ML-r2SCAN+rVV10 predicts that amorphous Co43Sr29Al28 oxide (remark: a learned potential made the glass) has a formation energy of -2.6 eV/atom. ML-r2SCAN+rVV10 predicts that amorphous Sn53Zn25Mg22 oxide (remark: a learned potential made the glass) has a formation energy of -1.9 eV/atom.